Estimates for ideal, clean interfaces

When I41md TaAs(103) on P-62m TaN(10-11) is calculated with ML-r2SCAN+rVV10, the ideal work of separation is 2.15 J m⁻². We ran ML-r2SCAN+rVV10 on hexagonal indium nitride (0001)A with a tetragonal diplatinum silicide (101) overlayer (remark: this method failed a lab check: work of separation) and found that its ideal work of separation is 2.55 J m⁻². We ran ML-r2SCAN+rVV10 on cubic silver (100) with a rhombohedral Pt3Te4 (0001) overlayer and found that its ideal work of separation is 1.17 J m⁻². We ran ML-r2SCAN+rVV10 on cubic barium telluride (100) with a cubic Ba3SnO (100) overlayer (remark: this method failed a lab check: work of separation) and found that its ideal work of separation is 0.66 J m⁻².